Machine-learning estimates, not calculations

ML-estimated HSE06 predicts that the (Kᵢ + Oᵢ) complex in gallium(III) nitride (GaN) has a binding energy (positive if they attract) (K_i(+1) + O_i(-2) → K_i–O_i(-1)) of 1.44 eV.

ML-estimated HSE06 predicts that the (F_O + Sc_In) complex in bixbyite indium(III) oxide [No. 206] has a binding energy (positive if they attract) (between neutral defects) of 0.12 eV.

ML-predicted HSE06 predicts that the (Oᵢ + Oᵢ) complex in germanium (Ge) has a binding energy (positive if they attract) (between neutral defects) of 0.6 eV.

ML-estimated HSE06 gives Cd on Si's site next to Sr on Si's site in beta-Si3N4 [P63/m] a binding energy (positive if they attract) (Cd_Si(-2) + Sr_Si(-1) → Cd_Si–Sr_Si(-3)) of -0.37 eV.

ML-HSE06 gives the (S_O + Sc_Ge) complex in hexagonal germania a binding energy (positive if they attract) (Fermi level at the conduction band's bottom) of 0.16 eV.

ML-predicted HSE06 predicts that the (Hᵢ + Nᵢ) complex in diamond (carbon) has a binding energy (positive if they attract) (Fermi level at the valence band's top) of 1.47 eV.

estimated HSE06 gives the (I_N + Sr_B) complex in boron nitride (BN) [No. 216] a binding energy (positive if they attract) (I_N(+2) + Sr_B(0) → I_N–Sr_B(+2)) of 1.39 eV.

surrogate HSE06 gives the (Bi_C + Te_C) complex in 4H-silicon carbide a binding energy (positive if they attract) (Bi_C(-1) + Te_C(0) → Bi_C–Te_C(-1)) of 0.21 eV.

estimated HSE06 gives the (In_Hf + Y_Hf) complex in monoclinic hafnia [No. 14] a binding energy (positive if they attract) (In_Hf(0) + Y_Hf(0) → In_Hf–Y_Hf(0)) of 1.06 eV.

ML-estimated HSE06 gives the (Zn_Ga + Zn_Ga) complex in gallium(III) phosphide (GaP) a binding energy (positive if they attract) (Zn_Ga(-1) + Zn_Ga(-1) → Zn_Ga–Zn_Ga(-2)) of -0.35 eV.

estimated HSE06 predicts that the (C_As + La_In) complex in CuAu-I ordered GaInAs₂ [No. 115] (ordered alloy structure) has a binding energy (positive if they attract) (between neutral defects) of 0.26 eV.

ML-estimated HSE06 gives the (K_Al + V_Al) complex in alpha-aluminum oxide [No. 167] a binding energy (positive if they attract) (K_Al(0) + v_Al(0) → K_Al–v_Al(0)) of 3.18 eV.

ML-estimated HSE06 gives Sn on Zn's site next to interstitial Cr in wurtzite ZnO [P63mc] a binding energy (positive if they attract) (between neutral defects) of 0.65 eV.

ML-HSE06 gives the (I_O + Hᵢ) complex in C-type scandia a binding energy (positive if they attract) (I_O(+1) + H_i(+1) → I_O–H_i(+2)) of 0.09 eV.

estimated HSE06 predicts that the (Ba_Zr + Mnᵢ) complex in monoclinic zirconium dioxide has a binding energy (positive if they attract) (Ba_Zr(-2) + Mn_i(+3) → Ba_Zr–Mn_i(+1)) of 1.79 eV.

ML-estimated HSE06 predicts that P on Si's site next to interstitial Ni in diamond cubic Si [Fd-3m] has a binding energy (positive if they attract) (between neutral defects) of -0.07 eV.

ML-predicted HSE06 gives the (Ca_La + Sn_La) complex in rhombohedral LAO a binding energy (positive if they attract) (between neutral defects) of 4.03 eV.

ML-HSE06 predicts that the (N_Te + Fᵢ) complex in cadmium telluride (CdTe) has a binding energy (positive if they attract) (N_Te(-1) + F_i(-1) → N_Te–F_i(-2)) of -0.2 eV.

ML-estimated HSE06 predicts that the (La_Ga + Li_Ga) complex in beta-gallium(III) oxide has a binding energy (positive if they attract) (Fermi level at mid-gap) of 0.31 eV.

ML-estimated HSE06 gives the (Niᵢ + Niᵢ) complex in gallium(III) arsenide (GaAs) a binding energy (positive if they attract) (Ni_i(+1) + Ni_i(+1) → Ni_i–Ni_i(+2)) of 0.07 eV.

ML-HSE06 predicts that C on Ti's site next to Mo on Ti's site in anatase TiO2 [I41/amd] has a binding energy (positive if they attract) (between neutral defects) of 0.33 eV.

surrogate HSE06 predicts that the (Hf_Si + Cᵢ) complex in α-quartz silicon dioxide has a binding energy (positive if they attract) (Fermi level at mid-gap) of 0.7 eV.

ML-estimated HSE06 predicts that Fe on Al's site next to Ga on Al's site in wurtzite AlN [P63mc] has a binding energy (positive if they attract) (between neutral defects) of -0.02 eV.

surrogate HSE06 gives the (Al_Mg + C_Mg) complex in magnesia (MgO) a binding energy (positive if they attract) (Al_Mg(+1) + C_Mg(0) → Al_Mg–C_Mg(+1)) of 0.48 eV.